Surrogate-model predictions for materials that may not exist.

| formula | symmetry | method | total (electronic + ionic) dielectric constant |
|---|---|---|---|
| Be2CdSn3As6 | I-42d | ML-r²SCAN | 14.7 |
| O12 P4 Rb2 Sr1 | I-4 | ML-r²SCAN | 6.06 |
| KV2O5 | Cmc21 | ML-r²SCAN+U and HSE06 | 8.9 |
| KNaTl2Cl4 | P2/m | ML-r²SCAN and r²SCAN+rVV10 | 11.0 |
| Cu2HgSiSeCl3 | Cm | ML-r²SCAN | 9.2 |
| Ba3 Ga8 O16 Ra1 | R3 | ML-HSE | 12.1 |
| Ga4 Mn1 O8 | R3 | ML-r²SCAN+U and HSE06 | 13.0 |
| Hf2 O6 Ti1 | I4/m | ML-r²SCAN0 | 16.0 |